Estimates, from a fitted model

# ML-estimated electron effective mass [m_e]; ML-estimated hardness [HV]
Cs2Ga0.5Tl0.5Br5, 1.04, 65
BaHfAg2Bi10S19, 0.310, 140
Cs5Dy3In2Se10, 0.500, 150
Pb0.41Sn0.59Se, 0.073, 55
AgNdGeO4, 0.458, 558
SbSnBr, 0.274, 110
CdSnAs1.85P0.15, 0.0236, 330
Ba2B3H3ICl9, 2.23, 90
NiAg6Rh2Se7, 0.330, 140
Cd1.15In1.7Sn0.15O3.8S0.2, 0.216, 609
Sr0.96La0.04SnO3, 0.377, 900
GeP2S6, 0.89, 140
Na9AlIn3As7, 0.136, 240
Bi2Ag0.04Te2.96, 0.123, 110
IPt, 0.479, 110
Ca4MgTa2O10, 1.29, 1000
Sr1.0875Ba0.3625In1.1Sn0.45O4, 0.354, 642
ordered In0.75Ga0.25Sb, 0.0190, 310
Sr0.98La0.02SnO3, 0.377, 1000
Cd2Si, 0.155, 310
Mg0.95Cd0.05Se, 0.312, 160
Sr3Ta2ZnO9, 1.03, 1000
Tl3SbSe3, 0.325, 59